Values estimated by a neural network for possibly hypothetical materials (not calculations):

1. Sc₂V₃Ge₃ (P1): ML-r2SCAN K0 106 GPa